Values estimated by a neural network (not calculations).

ML-r2SCAN+rVV10 run on Cs2WSe4 (Pnma) finished: hole effective mass along the c axis = 3.2 m0
ML-r2SCAN and r2SCAN+rVV10 run on La₉Sc₃Bi₄Se₂₄ (P2₁/m) finished: highest polar longitudinal optical phonon frequency = 267 1/cm
ML-DD-RSH-CAM run on In₃BiTe₄S₂O₄ (Amm2), In antisite on the Bi site (InBi) (remark: further charges may be stable) finished: transition level ε(+/0) measured down from the CBM = 0.79 eV
ML-r2SCAN run on AuPd₄Ga (F4̄3m) finished: DOS at EF = 0.486 per eV per atom